# Values estimated by a neural network for known or invented materials

* Ge<sub>7</sub>Sn–a-In<sub>0.5</sub>Ho<sub>0.5</sub>O<sub>1.29</sub>N<sub>0.14</sub> interface: ML-r2SCAN with hybrid band edges (remark: a learned potential made the glass; this method failed a lab check; 4f levels left out) conduction band offset (CBO, In<sub>0.5</sub>Ho<sub>0.5</sub>O<sub>1.29</sub>N<sub>0.14</sub> relative to Ge<sub>7</sub>Sn) 1.1 eV
* amorphous Ga2Mg2O5 on SiGe: ML-r2SCAN with hybrid band edges (remark: a learned potential made the glass; this method failed a lab check) conduction band offset (CBO, Ga<sub>2</sub>Mg<sub>2</sub>O<sub>5</sub> relative to SiGe) 0.6 eV
* 4H-SiC–a-P<sub>0.8</sub>Mg<sub>0.2</sub>O<sub>2.2</sub> interface: ML-r2SCAN with hybrid band edges (remark: a learned potential made the glass; this method failed a lab check) conduction band offset (CBO, P<sub>0.8</sub>Mg<sub>0.2</sub>O<sub>2.2</sub> relative to 4H-SiC) 4.4 eV
* GaAs–a-Ti<sub>0.9</sub>Zr<sub>0.1</sub>O<sub>2</sub> interface: ML-r2SCAN with hybrid band edges (remark: a learned potential made the glass; this method failed a lab check) conduction band offset (CBO, Ti<sub>0.9</sub>Zr<sub>0.1</sub>O<sub>2</sub> relative to GaAs) 0.6 eV
* InGaSb<sub>2</sub>–a-Hf<sub>0.7</sub>Ta<sub>0.3</sub>O<sub>1.31</sub>N<sub>0.56</sub> interface: ML-r2SCAN with hybrid band edges (remark: a learned potential made the glass; this method failed a lab check) conduction band offset (CBO, Hf<sub>0.7</sub>Ta<sub>0.3</sub>O<sub>1.31</sub>N<sub>0.56</sub> relative to InGaSb<sub>2</sub>) 1.9 eV
* SiGe–a-Si<sub>0.6</sub>Al<sub>0.4</sub>O<sub>1.8</sub> interface: ML-r2SCAN with hybrid band edges (remark: a learned potential made the glass; this method failed a lab check) conduction band offset (CBO, Si<sub>0.6</sub>Al<sub>0.4</sub>O<sub>1.8</sub> relative to SiGe) 3.2 eV
* single-layer MoS<sub>2</sub>–a-BPO<sub>4</sub> interface: ML-r2SCAN with hybrid band edges (remark: a learned potential made the glass; this method failed a lab check) conduction band offset (CBO, BPO<sub>4</sub> relative to MoS<sub>2</sub>) 3.3 eV
* Si–a-Sr<sub>0.9</sub>La<sub>0.1</sub>O<sub>0.64</sub>N<sub>0.27</sub> interface: ML-r2SCAN with hybrid band edges (remark: a learned potential made the glass; this method failed a lab check) conduction band offset (CBO, Sr<sub>0.9</sub>La<sub>0.1</sub>O<sub>0.64</sub>N<sub>0.27</sub> relative to Si) 0.2 eV
* 4H-SiC–a-ErLaO<sub>3</sub> interface: ML-r2SCAN with hybrid band edges (remark: a learned potential made the glass; this method failed a lab check; 4f levels left out) conduction band offset (CBO, ErLaO<sub>3</sub> relative to 4H-SiC) 0.0 eV
* AlGaAs<sub>2</sub>–a-Ba<sub>0.8</sub>Ga<sub>0.2</sub>O<sub>0.8</sub>N<sub>0.2</sub> interface: ML-r2SCAN with hybrid band edges (remark: a learned potential made the glass; this method failed a lab check) conduction band offset (CBO, Ba<sub>0.8</sub>Ga<sub>0.2</sub>O<sub>0.8</sub>N<sub>0.2</sub> relative to AlGaAs<sub>2</sub>) 0.2 eV
* InGaP<sub>2</sub>–a-NbPO<sub>5</sub> interface: ML-r2SCAN with hybrid band edges (remark: a learned potential made the glass; this method failed a lab check) conduction band offset (CBO, NbPO<sub>5</sub> relative to InGaP<sub>2</sub>) 1.1 eV
* amorphous Hf0.9La0.1O1.95 on monolayer MoS2: ML-r2SCAN with hybrid band edges (remark: a learned potential made the glass; this method failed a lab check) conduction band offset (CBO, Hf<sub>0.9</sub>La<sub>0.1</sub>O<sub>1.95</sub> relative to MoS<sub>2</sub>) 2.6 eV
* 4H-SiC–a-Al<sub>0.5</sub>Y<sub>0.5</sub>O<sub>1.09</sub>N<sub>0.27</sub> interface: ML-r2SCAN with hybrid band edges (remark: a learned potential made the glass; this method failed a lab check) conduction band offset (CBO, Al<sub>0.5</sub>Y<sub>0.5</sub>O<sub>1.09</sub>N<sub>0.27</sub> relative to 4H-SiC) 0.4 eV
* Ga<sub>2</sub>AsP–a-Hf<sub>0.9</sub>P<sub>0.1</sub>O<sub>2.05</sub> interface: ML-r2SCAN with hybrid band edges (remark: a learned potential made the glass; this method failed a lab check) conduction band offset (CBO, Hf<sub>0.9</sub>P<sub>0.1</sub>O<sub>2.05</sub> relative to Ga<sub>2</sub>AsP) 1.9 eV
* Ga<sub>2</sub>AsP–a-LaPO<sub>4</sub> interface: ML-r2SCAN with hybrid band edges (remark: a learned potential made the glass; this method failed a lab check) conduction band offset (CBO, LaPO<sub>4</sub> relative to Ga<sub>2</sub>AsP) 2.9 eV
* single-layer WS<sub>2</sub>–a-Si<sub>0.8</sub>Ga<sub>0.2</sub>O<sub>1.38</sub>N<sub>0.35</sub> interface: ML-r2SCAN with hybrid band edges (remark: a learned potential made the glass; this method failed a lab check) conduction band offset (CBO, Si<sub>0.8</sub>Ga<sub>0.2</sub>O<sub>1.38</sub>N<sub>0.35</sub> relative to WS<sub>2</sub>) 1.7 eV
* amorphous Al0.8Si0.2O1.6 on monolayer WS2: ML-r2SCAN with hybrid band edges (remark: a learned potential made the glass; this method failed a lab check) conduction band offset (CBO, Al<sub>0.8</sub>Si<sub>0.2</sub>O<sub>1.6</sub> relative to WS<sub>2</sub>) 1.9 eV
* Si<sub>3</sub>Ge–a-Nb<sub>0.9</sub>Hf<sub>0.1</sub>O<sub>2.45</sub> interface: ML-r2SCAN with hybrid band edges (remark: a learned potential made the glass; this method failed a lab check) conduction band offset (CBO, Nb<sub>0.9</sub>Hf<sub>0.1</sub>O<sub>2.45</sub> relative to Si<sub>3</sub>Ge) 0.4 eV
* amorphous In0.8Sm0.2O1.5 on 4H-SiC: ML-r2SCAN with hybrid band edges (remark: a learned potential made the glass; this method failed a lab check; 4f levels left out) conduction band offset (CBO, In<sub>0.8</sub>Sm<sub>0.2</sub>O<sub>1.5</sub> relative to 4H-SiC) -1.8 eV
* 3C-SiC–a-ScO<sub>1.29</sub>N<sub>0.14</sub> interface: ML-r2SCAN with hybrid band edges (remark: a learned potential made the glass; this method failed a lab check) conduction band offset (CBO, Sc<sub>1</sub>O<sub>1.29</sub>N<sub>0.14</sub> relative to 3C-SiC) 2.2 eV
* 4H-SiC–a-Ho<sub>0.6</sub>Al<sub>0.4</sub>O<sub>1.5</sub> interface: ML-r2SCAN with hybrid band edges (remark: a learned potential made the glass; this method failed a lab check; 4f levels left out) conduction band offset (CBO, Ho<sub>0.6</sub>Al<sub>0.4</sub>O<sub>1.5</sub> relative to 4H-SiC) 0.5 eV
* 4H-SiC–a-Al<sub>0.9</sub>Ta<sub>0.1</sub>Se<sub>1.6</sub> interface: ML-r2SCAN with hybrid band edges (remark: a learned potential made the glass; this method failed a lab check) conduction band offset (CBO, Al<sub>0.9</sub>Ta<sub>0.1</sub>Se<sub>1.6</sub> relative to 4H-SiC) 0.7 eV
* GaN–a-Hf<sub>0.7</sub>Nb<sub>0.3</sub>O<sub>1.31</sub>N<sub>0.56</sub> interface: ML-r2SCAN with hybrid band edges (remark: a learned potential made the glass; this method failed a lab check) conduction band offset (CBO, Hf<sub>0.7</sub>Nb<sub>0.3</sub>O<sub>1.31</sub>N<sub>0.56</sub> relative to GaN) 0.5 eV
* Si–a-Y<sub>2</sub>Zn<sub>2</sub>O<sub>5</sub> interface: ML-r2SCAN with hybrid band edges (remark: a learned potential made the glass; this method failed a lab check) conduction band offset (CBO, Y<sub>2</sub>Zn<sub>2</sub>O<sub>5</sub> relative to Si) 0.5 eV
* InGaAs<sub>2</sub>–a-Si<sub>0.7</sub>Al<sub>0.3</sub>O<sub>1.85</sub> interface: ML-r2SCAN with hybrid band edges (remark: a learned potential made the glass; this method failed a lab check) conduction band offset (CBO, Si<sub>0.7</sub>Al<sub>0.3</sub>O<sub>1.85</sub> relative to InGaAs<sub>2</sub>) 4.5 eV
* Ga<sub>2</sub>AsSb–a-Sc<sub>0.6</sub>Zr<sub>0.4</sub>O<sub>1.7</sub> interface: ML-r2SCAN with hybrid band edges (remark: a learned potential made the glass; this method failed a lab check) conduction band offset (CBO, Sc<sub>0.6</sub>Zr<sub>0.4</sub>O<sub>1.7</sub> relative to Ga<sub>2</sub>AsSb) 2.3 eV
* single-layer WSe<sub>2</sub>–a-Zr<sub>0.7</sub>Si<sub>0.3</sub>O<sub>2</sub> interface: ML-r2SCAN with hybrid band edges (remark: a learned potential made the glass; this method failed a lab check) conduction band offset (CBO, Zr<sub>0.7</sub>Si<sub>0.3</sub>O<sub>2</sub> relative to WSe<sub>2</sub>) 1.2 eV
* 4H-SiC–a-Ca<sub>2</sub>Tb<sub>2</sub>O<sub>5</sub> interface: ML-r2SCAN with hybrid band edges (remark: a learned potential made the glass; this method failed a lab check; 4f levels left out) conduction band offset (CBO, Ca<sub>2</sub>Tb<sub>2</sub>O<sub>5</sub> relative to 4H-SiC) -0.4 eV
* InGaP<sub>2</sub>–a-B<sub>0.6</sub>Si<sub>0.4</sub>O<sub>1.7</sub> interface: ML-r2SCAN with hybrid band edges (remark: a learned potential made the glass; this method failed a lab check) conduction band offset (CBO, B<sub>0.6</sub>Si<sub>0.4</sub>O<sub>1.7</sub> relative to InGaP<sub>2</sub>) 4.3 eV
* 4H-SiC–a-Hf<sub>0.8</sub>Sr<sub>0.2</sub>O<sub>1.31</sub>As<sub>0.33</sub> interface: ML-r2SCAN with hybrid band edges (remark: a learned potential made the glass; this method failed a lab check) conduction band offset (CBO, Hf<sub>0.8</sub>Sr<sub>0.2</sub>O<sub>1.31</sub>As<sub>0.33</sub> relative to 4H-SiC) 0.4 eV
* GaN–a-Nd<sub>0.7</sub>Zn<sub>0.3</sub>O<sub>1.16</sub>N<sub>0.13</sub> interface: ML-r2SCAN with hybrid band edges (remark: a learned potential made the glass; this method failed a lab check; 4f levels left out) conduction band offset (CBO, Nd<sub>0.7</sub>Zn<sub>0.3</sub>O<sub>1.16</sub>N<sub>0.13</sub> relative to GaN) 0.9 eV
* GaN–a-PrO<sub>1.09</sub>N<sub>0.27</sub> interface: ML-r2SCAN with hybrid band edges (remark: a learned potential made the glass; this method failed a lab check; 4f levels left out) conduction band offset (CBO, Pr<sub>1</sub>O<sub>1.09</sub>N<sub>0.27</sub> relative to GaN) 0.7 eV